ML estimates for materials that may not exist (not calculations):

At the ML-r²SCAN+rVV10 level, a (310)-oriented surface of rubidium zinc selenide Rb2ZnSe2 (space group Ibam, No. 72) shows an ionization potential of 3.64 eV.
According to ML-r²SCAN+rVV10, a (40-1)-oriented surface of gallium osmium oxide GaOsO4 (space group C2/m, No. 12) has an ionization potential of 6.35 eV.